Estimates from a network trained on simulations for real and hypothetical materials

Task: estimate the ML-r2SCAN result for NaIn₃F₁₀ (space group Pmma, #51).
Answer: hole mass 7 m_e

Q: What does ML-r2SCAN+rVV10 with HSE06 band edges give for tetragonal MoO₂(100) on a cubic Cu₃NbSe₄(100) substrate (remark: this method failed a lab check)?
A: The electron barrier is 1.7 eV.

Q: What does ML-r2SCAN give for La₆Lu₁₈Ga₉Ir₂Rh₄ (space group P1, #1)?
A: The plasma frequency is 1.5 eV.

Q: What does ML-r2SCAN give for a (11-2) slab of Dy₃O₄F (space group C2/c, #15) (remark: 4f levels left out)?
A: The ionization potential is 5.8 eV.

Task: estimate the ML-r2SCAN result for TaCuPd₂₄Si₃₂P₆ (space group P1, #1).
Answer: shear modulus 58 GPa

Task: estimate the ML-r2SCAN result for Ti₄InN (space group C2/m, #12).
Answer: shear modulus 70 GPa

Q: What does ML-r2SCAN, from the Fermi surface give for Hf5Be3 (space group I4/mcm)?
A: The mean plasma frequency is 2.7 eV.

Q: What does ML-r2SCAN+rVV10 give for Nd6P5 (space group C2/m)?
A: The plasma frequency is 2.6 eV.

Task: estimate the ML-r2SCAN+rVV10 result for hexagonal Sr(0001) grown on rhombohedral Ga₂O₃(10-11), fit 3 (remark: this method failed a lab check).
Answer: work of separation 2.6 J/m²

Q: What does ML-r2SCAN+U give for CaV₃NiP₂O₁₂ (space group C2/c, #15)?
A: The predicted band gap is 0.7 eV.

Q: What does ML-r2SCAN, quasi-harmonic to first order give for BaZnAs₂O₅ (space group Cmcm, #63)?
A: The mean linear thermal expansion at 300 K by r2SCAN is 14 10⁻⁶/K.

Q: What does ML-r2SCAN+rVV10 give for a (201) slab of Ba₂In₂As₂Rh₇ (space group Pbam, #55)?
A: The work function is 3.5 eV.

Q: What does ML-r2SCAN+rVV10 give for (HfO₂)₀.₄₄₂(SiO₂)₀.₃₇₉(ZrO₂)₀.₁₂₆(Y₂O₃)₀.₀₅₃ glass (remark: a learned potential made the glass)?
A: The density is 5.9 g/cm³.

Q: What does ML-r2SCAN give for FePt on top of ZnS(001)?
A: The interface energy is 1.8 J/m².

Q: What does ML-r2SCAN+rVV10 give for Ba(OH)I (space group P6₃mc, #186)?
A: The shear modulus is 11 GPa.

Q: What does ML-r2SCAN give for W₇₆Co₂₁Pt₃ glass (remark: a learned potential made the glass)?
A: The formation energy is 0.3 eV/atom.

Task: estimate the ML-r2SCAN with HSE06 band edges result for Al on Be's site in Zn4BeS5 (space group I-4m2) (in the growth that favours it most) (remark: further charges may be stable).
Answer: formation energy with Fermi level in mid gap -0.2 eV

Q: What does ML-r2SCAN+rVV10 with HSE06 band edges give for delafossite PtCoO₂(0001) on a B1 MgO(100) substrate, fit 2 (remark: this method failed a lab check)?
A: The electron barrier is 3.1 eV.

Task: estimate the ML-r2SCAN+rVV10 result for C₁₄H₂₀CuN₄O₁₂Zn (space group P-1, #2).
Answer: mean lattice thermal conductivity with one isotope of each element at 300 K by the Boltzmann equation in r2SCAN 1.7 W/(m K)

Task: estimate the ML-r2SCAN+rVV10 result for Ag₂CdSnTe₄ (space group I-42m, #121).
Answer: hole mass 0.5 m_e

Q: What does ML-r2SCAN give for CaYZn₄Al₄Ge₄ (space group P-3m1, #164)?
A: The plasma energy in r2SCAN is 4.0 eV.

Q: What does ML-r2SCAN+rVV10 with HSE06 band edges give for Os(0001) in contact with fluorite-type SrF₂(111)?
A: The electron barrier is 3.8 eV.

Q: What does ML-r2SCAN give for the (101) surface of LaPdSi3 (space group I4mm)?
A: The surface energy is 1.2 J/m².

Task: estimate the ML-HSE06 + SOC result for the In₀.₂₅Al₀.₇₅N/Al₀.₅Ga₀.₅N interface, coherently strained to (0001)-oriented GaN (remark: this method failed a lab check).
Answer: hole barrier from the first layer into the second 0.1 eV

Q: What does ML-r2SCAN+rVV10 give for a-Hf₀.₅Ti₀.₃₅La₀.₁₅O₁.₉₃ (remark: a learned potential made the glass)?
A: The formation energy is -3.6 eV/atom.

Task: estimate the ML-r2SCAN result for a neutral vacancy on the Al sublattice (V_Al) in PaAlC₂ (space group P3m1, #156) (Al-rich).
Answer: defect formation energy 3.4 eV

Task: estimate the ML-HSE06 result for C₂₂P₃S₄ (space group R3, #146).
Answer: predicted band gap 0.1 eV

Task: estimate the ML-r2SCAN+rVV10 result for ordered In₀.₅Ga₀.₅As₂ (space group Amm2, #38).
Answer: predicted band gap 0.1 eV

Task: estimate the ML-HSE06 result for K₄ZnSeS₂ (space group P2₁/c, #14).
Answer: predicted band gap 3.1 eV

Task: estimate the ML-r2SCAN+rVV10 with HSE06 band edges result for a Br-on-S substitution (Br_S) in ordered W₀.₅Mo₀.₅S₂ (space group P-6m2, #187) (remark: further charges may be stable).
Answer: transition level above valence band (+1/0) 0.9 eV

Q: What does ML-r2SCAN give for Ba5Rh3 (space group P63/mcm)?
A: The mean linear thermal expansion at 300 K is 18 ppm/K.

Task: estimate the ML-r2SCAN+rVV10 result for cubic Sc₄C₃(100) grown on hexagonal Pd₂Ge(10-11), fit 2 (remark: this method failed a lab check).
Answer: work of separation 3.0 J/m²